Estimates for ideal, clean interfaces

ML-r²SCAN+rVV10 gives D022 NbGa3(001) deposited on trigonal Rb2PtC2(10-10) (remark: this method failed a lab check: work of separation) a separation work of 0.5 J/m^2. ML-r²SCAN+rVV10 predicts that hexagonal AlB2(10-12) deposited on CsCl-type NdZn(110) has a separation work of 2.7 J/m^2. ML-r²SCAN+rVV10 gives tetragonal LaCuOS(001) deposited on orthorhombic Na3AgO2(001) a separation work of 1.7 J/m^2. ML-r²SCAN+rVV10 predicts that a film of Li(110) on Al2SiO5(001) (andalusite structure) (remark: this method failed a lab check: a work of adhesion's change between two substrates) has an ideal work of separation (W_sep) of 1.6 J/m^2. ML-r²SCAN+rVV10 gives orthorhombic Pt3Ge2(001) deposited on antifluorite Ir2P(100) a separation work of 3.5 J/m^2. ML-r²SCAN+rVV10 gives antifluorite Rh2P(110) deposited on cubic Laves phase PrPt2(110) a separation work of 3.1 J/m^2. ML-r²SCAN+rVV10 predicts that orthorhombic SrRuO3(010) deposited on hexagonal WS2(0001) (remark: this method failed a lab check: work of separation) has a separation work of 0.8 J/m^2. ML-r²SCAN+rVV10 predicts that P4/mbm YB4(001) on I41/amd MoB(001) has a separation work of 3.2 J/m^2. ML-r²SCAN+rVV10 predicts that Cmmm Nb5B6(010) on Fm-3m NiSi2(110) has a separation work of 4 J/m^2. ML-r²SCAN+rVV10 predicts that hexagonal Pm(0001) deposited on FeB-type ZrGe(110) has a separation work of 2.4 J/m^2. ML-r²SCAN+rVV10 predicts that tetragonal Y2BiO2(001) deposited on orthorhombic Ca2Si(001) (remark: this method failed a lab check: work of separation) has a separation work of 1.4 J/m^2. ML-r²SCAN+rVV10 predicts that Pnma Cr3C(011) on Fm-3m Pb(111) has a separation work of 2.7 J/m^2.